K0.5Na0.5TaO3/BaSnO3 on PbHf0.5Ge0.5O3(001) by an ML model of a dielectric-dependent hybrid with spin–orbit coupling (remark: this method failed a lab check) -> hole barrier from K0.5Na0.5TaO3 into BaSnO3 0.4 eV
SrHfO3/PbHfO3 heterostructure on a (001) PbZr0.5Hf0.5O3 substrate by an ML model of a dielectric-dependent hybrid with spin–orbit coupling (remark: this method failed a lab check) -> hole barrier from SrHfO3 into PbHfO3 -1.2 eV
BaZrxSn1−xO3 (x = 0.5)/SrTixGe1−xO3 (x = 0.75) heterostructure on a (001) KNbO3 substrate by an ML model of a dielectric-dependent hybrid with spin–orbit coupling (remark: this method failed a lab check) -> hole barrier from BaZr0.5Sn0.5O3 into SrTi0.75Ge0.25O3 -0.7 eV
β-Al1.25In0.5Ga0.25O3/β-(AlxGa1−x)2O3 (x = 0.625) heterostructure on a (010) β-Al1.25In0.25Ga0.5O3 substrate by an ML model of a dielectric-dependent hybrid with spin–orbit coupling (remark: this method failed a lab check) -> hole barrier from β-Al1.25In0.5Ga0.25O3 into β-Al1.25Ga0.75O3 0.0 eV
β-Al1.25In0.5Ga0.25O3/β-(AlxGa1−x)2O3 (x = 0.625) heterostructure on a (001) β-Al0.5Ga1.5O3 substrate by an ML model of a dielectric-dependent hybrid with spin–orbit coupling (remark: this method failed a lab check) -> hole barrier from β-Al1.25In0.5Ga0.25O3 into β-Al1.25Ga0.75O3 0.2 eV
PbSnO3/KNbO3 on BaSn0.5Ti0.5O3(001) by an ML model of a dielectric-dependent hybrid with spin–orbit coupling (remark: this method failed a lab check) -> hole barrier from PbSnO3 into KNbO3 0.3 eV
SrSnO3/LaScO3 heterostructure on a (001) AgNbO3 substrate by an ML model of a dielectric-dependent hybrid with spin–orbit coupling (remark: this method failed a lab check) -> hole barrier from SrSnO3 into LaScO3 -0.8 eV
AgNbO3/BaxPb1−xTiO3 (x = 0.5) heterostructure on a (001) YInO3 substrate by an ML model of a dielectric-dependent hybrid with spin–orbit coupling (remark: this method failed a lab check) -> hole barrier from AgNbO3 into Ba0.5Pb0.5TiO3 0.0 eV
SrHfxSn1−xO3 (x = 0.5)/Ba0.5Ca0.5Hf0.25Sn0.75O3 heterostructure on a (001) BaHf0.75Sn0.25O3 substrate by an ML model of a dielectric-dependent hybrid with spin–orbit coupling (remark: this method failed a lab check) -> hole barrier from SrHf0.5Sn0.5O3 into Ba0.5Ca0.5Hf0.25Sn0.75O3 0.0 eV
NaSbO3/Ba0.5Sr0.5Hf0.25Sn0.75O3 on Ba0.5Sr0.5TiO3(001) by an ML model of a dielectric-dependent hybrid with spin–orbit coupling (remark: this method failed a lab check) -> hole barrier from NaSbO3 into Ba0.5Sr0.5Hf0.25Sn0.75O3 -0.1 eV
K0.5Ag0.5SbO3/K0.5Na0.5NbO3 on SrTiO3(001) by an ML model of a dielectric-dependent hybrid with spin–orbit coupling (remark: this method failed a lab check) -> hole barrier from K0.5Ag0.5SbO3 into K0.5Na0.5NbO3 0.5 eV
Ba0.5Pb0.5Hf0.25Sn0.75O3/NaSbO3 heterostructure on a (001) LaScO3 substrate by an ML model of a dielectric-dependent hybrid with spin–orbit coupling (remark: this method failed a lab check) -> hole barrier from Ba0.5Pb0.5Hf0.25Sn0.75O3 into NaSbO3 0.6 eV